Machine-learning estimates, not calculations

{"formula": "I4/mcm ditantalum silicide (112) deposited on P6_3/mmc Pm(0001)", "xc": "ML-estimated r²SCAN+rVV10", "separation work [J/m^2]": 3.1}
{"formula": "aluminum(111) on sodium tantalate (001)", "xc": "ML-estimated r²SCAN+rVV10", "remark": "this method failed a lab check: a work of adhesion's change between two substrates", "ideal work of separation (W_sep) [J/m^2]": 1}
{"formula": "I4/mmm VNi3(112) on Cmc21 Si2N2O(010)", "xc": "ML-estimated r²SCAN+rVV10", "remark": "this method failed a lab check: work of separation", "separation work [J/m^2]": 3}
{"formula": "Pm-3m TiTc(111) deposited on R-3m cadmium chloride (0001)", "xc": "ML-estimated r²SCAN+rVV10", "remark": "this method failed a lab check: work of separation", "separation work [J/m^2]": 0.7}
{"formula": "Fm-3m scandium monoselenide (100) deposited on I4/mmm K2MgH4(001)", "xc": "ML-estimated r²SCAN+rVV10", "remark": "this method failed a lab check: work of separation", "separation work [J/m^2]": 0.6}
{"formula": "Pm-3m LaMg(110) deposited on I4/mcm dimolybdenum boride (001)", "xc": "ML-estimated r²SCAN+rVV10", "separation work [J/m^2]": 2.9}
{"formula": "copper(001) on cobalt disilicide (111)", "xc": "ML-estimated r²SCAN+rVV10", "remark": "this method has passed no lab check, and failed one on pairs that react", "ideal work of separation (W_sep) [J/m^2]": 3.3}
{"formula": "Pm-3m Pd3Sn(110) deposited on F-43m beryllium sulfide (110)", "xc": "ML-estimated r²SCAN+rVV10", "remark": "this method failed a lab check: work of separation", "separation work [J/m^2]": 1.3}
{"formula": "P63mc CdSe(10-10) on P21/c NdCuS2(001)", "xc": "ML-estimated r²SCAN+rVV10", "separation work [J/m^2]": 0.6}
{"formula": "P-31c Ti6O(10-10) deposited on Fm-3m lanthanum dihydride (111)", "xc": "ML-estimated r²SCAN+rVV10", "separation work [J/m^2]": 2.2}
{"formula": "P-6m2 LiPd(10-10) deposited on P4/nmm calcium hydride iodide (001)", "xc": "ML-estimated r²SCAN+rVV10", "remark": "this method failed a lab check: work of separation", "separation work [J/m^2]": 0.7}
{"formula": "Pa-3 zinc diselenide (110) deposited on P-4m2 HgCdTe2(100) [zincblende (110)]", "xc": "ML-estimated r²SCAN+rVV10", "separation work [J/m^2]": 0.8}